Calculated results with some random noise added

At the approximate HSE level, N substituting for O adjacent to Ta substituting for Hf in o-HfO2 (space group Pca21, #29) shows an E(+2/+3) - E_VBM of 0.93 eV.